Estimated by a model fitted to DFT

[ML-predicted r2SCAN+rVV10] emplectite BiCuS2 (001) covered by cubic ScAl3 (100) (remark: this method failed a lab check: work of separation): work of separation = 1.71 J/m²
[ML-predicted r2SCAN+rVV10] grossite CaAl4O7 (100) covered by cubic PdCu3 (111) (remark: this method failed a lab check: work of separation): work of separation = 0.89 J/m²